Output of a DFT surrogate for real and hypothetical materials:

According to ML-RPBE, HgSb$_2$ (010) (Pna2$_1$) has an adsorption energy of H by RPBE of 0.71 eV.
According to ML-r2SCAN with HSE06 band edges, VPd$_3$ on an AlSb (110) substrate (remark: this method failed a lab check) has an electron barrier of 0.99 eV.
At the ML-r2SCAN+rVV10 level, a cubic AlP (110)/tetragonal CaO$_2$ (001) stack, coincidence cell 2 (remark: this method failed a lab check) shows a work of separation of 1.50 J/m².
At the ML-r2SCAN with HSE06 band edges level, Mg vacancy in Mg2IrO4 (Cmc21) (in the growth that favours it most) (remark: further charges may be stable) shows a formation energy with Fermi level in mid gap of 1.08 eV.
According to ML-r²SCAN, the Pt$_3$Tc/amorphous HfSiO$_4$ interface, with 2 O/nm² at the interface (remark: a learned potential made the glass; this method failed a lab check) has an effective work function of 5.51 eV.
According to ML-r²SCAN, Ni$_5$In$_3$ (Cmmm) has a formation energy of -0.07 eV per atom.
At the ML-GGA-PBEsol level, Hf$_3$Ti$_3$C$_2$O (I4/mmm) shows a bulk modulus of 188 GPa.
At the ML-r²SCAN level, MgZrAu4 (P4/nmm) shows a shear modulus of 42.7 GPa.